Estimates for ideal, clean interfaces

{"compound": "NbTe2(20-1)/Co2AlSi2(01-11) stack", "method": "estimated r2SCAN+rVV10", "ideal work of separation (W_sep) [J m-2]": 0.83}
{"compound": "Cu(110)/Ti3O(0001) stack", "method": "estimated r2SCAN+rVV10", "ideal work of separation (W_sep) [J m-2]": 4.09}
{"compound": "BaPd(010)/Co2MnAl(100) stack", "method": "estimated r2SCAN+rVV10", "ideal work of separation (W_sep) [J m-2]": 1.76}
{"compound": "Pt(110)/RhTe(10-10) stack", "method": "estimated r2SCAN+rVV10", "ideal work of separation (W_sep) [J m-2]": 2.48}
{"compound": "ZrTe(10-11)/Si(111) stack", "method": "estimated r2SCAN+rVV10", "remark": "this method failed a lab check: work of separation", "ideal work of separation (W_sep) [J m-2]": 2.57}
{"compound": "NiAl(110) bonded to diamond-type C(001)", "method": "estimated r2SCAN+rVV10", "remark": "this method failed its lab check", "separation work [J m-2]": 3.41}
{"compound": "Cu(001) bonded to Li3PO4(010)", "method": "estimated r2SCAN+rVV10", "remark": "this method failed a lab check: a work of adhesion's change between two substrates", "separation work [J m-2]": 0.68}
{"compound": "Mg(0001)/BaMgF4(010) stack", "method": "estimated r2SCAN+rVV10", "remark": "this method failed a lab check: work of separation", "ideal work of separation (W_sep) [J m-2]": 0.33}
{"compound": "P63/mmc InSe(0001) on P-3m1 Mg3Sb2(0001)", "method": "estimated r2SCAN+rVV10", "ideal work of separation (W_sep) [J m-2]": 0.37}
{"compound": "BaSiN2(010)/SrN2O6(110) stack", "method": "estimated r2SCAN+rVV10", "ideal work of separation (W_sep) [J m-2]": 0.54}
{"compound": "Sr2NI(0001)/CaZn2As2(0001) stack", "method": "estimated r2SCAN+rVV10", "ideal work of separation (W_sep) [J m-2]": 0.23}
{"compound": "Ti3Al(0001)/Mo(110) stack", "method": "estimated r2SCAN+rVV10", "ideal work of separation (W_sep) [J m-2]": 5.33}
{"compound": "NbPd3(001)/SrHfO3(101) stack", "method": "estimated r2SCAN+rVV10", "remark": "this method failed a lab check: work of separation", "ideal work of separation (W_sep) [J m-2]": 2.51}
{"compound": "Imma Zn2SnO4(010) [spinel (110)] on R3m GeTe(11-20)", "method": "estimated r2SCAN+rVV10", "ideal work of separation (W_sep) [J m-2]": 1.46}
{"compound": "Ba3As2O8(0001)/BaBr2(001) stack", "method": "estimated r2SCAN+rVV10", "ideal work of separation (W_sep) [J m-2]": 0.42}
{"compound": "I4/mmm Gd2BiO2(101) on Pnma NaMgF3(010)", "method": "estimated r2SCAN+rVV10", "remark": "this method failed a lab check: work of separation", "ideal work of separation (W_sep) [J m-2]": 1}
{"compound": "Fm-3m CoSi2(111) on P63/mmc Tb(10-11)", "method": "estimated r2SCAN+rVV10", "ideal work of separation (W_sep) [J m-2]": 3.63}
{"compound": "Cmcm YGe3(010) on Pnma Sn2S3(101)", "method": "estimated r2SCAN+rVV10", "remark": "this method failed a lab check: work of separation", "ideal work of separation (W_sep) [J m-2]": 1.45}
{"compound": "Hf2S(10-12)/TaP(001) stack", "method": "estimated r2SCAN+rVV10", "ideal work of separation (W_sep) [J m-2]": 4.72}
{"compound": "In(101) bonded to Ta-terminated Ta2B(001)", "method": "estimated r2SCAN+rVV10", "remark": "this method has passed no lab check, and failed one on pairs that react", "separation work [J m-2]": 2.6}
{"compound": "SrSn(001)/Tc(0001) stack", "method": "estimated r2SCAN+rVV10", "ideal work of separation (W_sep) [J m-2]": 2.04}
{"compound": "Mo3Si(110)/LaZn5(0001) stack", "method": "estimated r2SCAN+rVV10", "ideal work of separation (W_sep) [J m-2]": 3.66}
{"compound": "P63/mmc MoSe2(0001) on R-3m Ba3P2O8(0001)", "method": "estimated r2SCAN+rVV10", "ideal work of separation (W_sep) [J m-2]": 0.3}
{"compound": "TmMg(100)/Zr5Te4(100) stack", "method": "estimated r2SCAN+rVV10", "ideal work of separation (W_sep) [J m-2]": 1.63}
{"compound": "TaON(11-1)/MnTe(10-10) stack", "method": "estimated r2SCAN+rVV10", "ideal work of separation (W_sep) [J m-2]": 0.45}
{"compound": "Mo2N(001)/Rb2O(100) stack", "method": "estimated r2SCAN+rVV10", "remark": "this method failed a lab check: work of separation", "ideal work of separation (W_sep) [J m-2]": 0.43}
{"compound": "Nb(110)/Co2MnSn(110) stack", "method": "estimated r2SCAN+rVV10", "ideal work of separation (W_sep) [J m-2]": 4.18}
{"compound": "Mo(110)/TaSb2(001) stack", "method": "estimated r2SCAN+rVV10", "ideal work of separation (W_sep) [J m-2]": 4.26}
{"compound": "I-4 Zr3Te(100) on Fm-3m Ir(100)", "method": "estimated r2SCAN+rVV10", "ideal work of separation (W_sep) [J m-2]": 4.95}
{"compound": "Hf2Si(001)/Nb2GaC(10-10) stack", "method": "estimated r2SCAN+rVV10", "ideal work of separation (W_sep) [J m-2]": 3.16}
{"compound": "YbIn(111)/V5Si3(101) stack", "method": "estimated r2SCAN+rVV10", "ideal work of separation (W_sep) [J m-2]": 2.89}
{"compound": "WN(0001)/BaF2(111) stack", "method": "estimated r2SCAN+rVV10", "remark": "this method failed a lab check: work of separation", "ideal work of separation (W_sep) [J m-2]": 0.89}